Estimated by a model fitted to DFT

[surrogate r2SCAN+rVV10] I4/mmm Sr₂TiO₄(001) covered by Pnma Ru₂Si(001) (remark: this method failed a lab check: work of separation): W_sep = 1.61 J m-2
[surrogate r2SCAN+rVV10] P-421m BaS3(101) on Fm-3m CaS(100): W_sep = 0.36 J m-2
[surrogate r2SCAN+rVV10] Pm-3m FeCo(110) on P63/mmc MnSb(10-10): W_sep = 2.94 J m-2
[surrogate r2SCAN+rVV10] CuAu(101) coating on C49-type TiSi₂(111) (remark: this method has passed no lab check, and failed one on pairs that react): W_sep = 2.38 J m-2